A fitted model's guesses for known or invented materials (not calculations):

Q: What does ML-r²SCAN give for the (100) surface of Ag6Ga5Al (C2/m)?
A: The E_vac − E_F is 4.38 eV.

Q: What does ML-r²SCAN give for the Mn24AlIn3IrPd3(001) surface (P-1)?
A: The E_vac − E_F is 4.21 eV.

Q: What does ML-r²SCAN give for the Mn3Ni24Si5(110) surface (Pm-3m)?
A: The E_vac − E_F is 4.49 eV.

Q: What does ML-r²SCAN+rVV10 give for the YbCd2Sb2(10-12) surface (P-3m1)?
A: The E_vac − E_F is 4.07 eV.